Provenance: each value below was estimated by a machine-learned model emulating the named method, and none was calculated or measured. Some random noise has been added.

We consider an extra vanadium atom between lattice sites at an interface site in the In/Si(110) stack (remark: an idealized interface), for which the estimated r2SCAN segregation energy per atom (most stable interface position minus a position inside the semiconductor) is -1.2 eV.
The estimated r2SCAN+rVV10 number for the film-substrate work of separation (including relaxation, with the impurity remaining on the surface where it is more stable) of the Ga(010)/SiC(11-20) (4H structure) stack with 10.3 atoms/nm² of H between the layers (remark: this method failed its lab check) is about 1.51 J/m2.
Q: What is the estimated HSE06 binding energy (separated minus paired, all defects neutral) for the nearest-neighbour pair of the F_S substitutional defect and As at a site normally held by S in monolayer MoS2? A: 1.73 eV.
For a system consisting of the C_i defect at an interface site in the Zr3Si2/Ge(111) stack (remark: an idealized interface), the estimated r2SCAN solute segregation energy (energy with the dopant at its preferred interface site less that with it in the semiconductor) is -3.3 eV.
The estimated r2SCAN value of the segregation energy (final minus initial energy as the dopant leaves the semiconductor interior for the best interface site) for a single N interstitial at the boundary between Ge(111) and a film of PtGe2 (CaCl2 type) (remark: an idealized interface) is -1.9 eV.
Applied to SiGe containing Br at a site normally held by Ge and Ga on the Si sublattice as nearest neighbours, estimated HSE06 gives the pair stabilization energy (energy saved by combining two neutral defects into a neutral complex) as 2.10 eV.
The best-site segregation energy (interface minus semiconductor interior) obtained with estimated r2SCAN for Ga occupying one Si site located at the SiGe(110)/PdBi2 boundary (remark: an idealized interface) is about -0.8 eV.
Modelling C49-type TiSi2(001) covered first with H at a dose of 1.2e15 cm^-2 and then with Au(111) (remark: this method has passed no lab check, and failed one on pairs that react) with estimated r2SCAN+rVV10, one finds that the work of separation is 1.32 J/m2.
For the Ti(0001)/bismite-type Bi2O3(-101) boundary decorated with 2.5e14 atoms/cm² of Cl (remark: this method failed a lab check: a work of adhesion's change between two substrates), the work of adhesion (energy per area to part the interface into relaxed surfaces, leaving the impurity where the energy is lower) at the estimated r2SCAN+rVV10 level of theory is 4.1 J/m².
The estimated HSE06 value of the defect-pair binding energy for one Ti atom in place of a host Zn atom directly beside F substituting for Se in ZnSe (remark: all defects neutral) is about 1.23 eV.
The predicted dopant segregation energy (best interface site relative to the semiconductor interior, negative if the interface is preferred) for Se occupying one Si site sitting between the Ni2In3 film and the Si(001) surface (remark: an idealized interface), using estimated r2SCAN, is about -2.3 eV.
At the estimated r2SCAN+rVV10 level, the work of separation after relaxation for the Ru(0001)/baryte-type BaSO4(100) boundary decorated with 13.0 atoms of C per square nanometre (remark: this method failed a lab check: a work of adhesion's change between two substrates) is 0.5 J/m2.
Method: estimated HSE06; property: binding energy (drop in energy from two distant neutral defects to one neutral pair); structure: SiGe, ordered as zinc blende (the real alloy is random) containing the W-on-Ge substitution and Zr substituting for Ge as nearest neighbours; value: about 0.93 eV.
Estimated pairing energy (isolated neutral defects minus neutral pair, positive if bound) for a defect pair in C with an extra Hf atom between lattice sites next to substitutional Sc (estimated HSE06): about 6.6 eV.
Note that the estimated HSE06 binding energy (cost of moving the two defects far apart, all species neutral) for Si containing one Cu atom in place of a host Si atom and W on the Si sublattice as nearest neighbours is 1.4 eV.
The estimated HSE06 total binding energy (energy released on assembling the neutral cluster from isolated neutral defects) for the NSn3V complex in Ge is 3.4 eV.
The estimated r2SCAN value of the segregation energy (minimum dopant energy over interface sites minus its energy within the semiconductor) for the Ti5Si3/Ge(110) heterointerface hosting the Li interstitial (remark: an idealized interface) is -0.96 eV.
Our estimated r2SCAN+rVV10 estimate of the relaxed work of separation (impurity left on the energetically preferred surface) for the Pt3Sn(111)/V-ended aluminium diboride-type VB2(0001) junction incorporating 14.0 atoms/nm² of B (remark: this method has passed no lab check, and failed one on pairs that react) is 3.8 J/m².
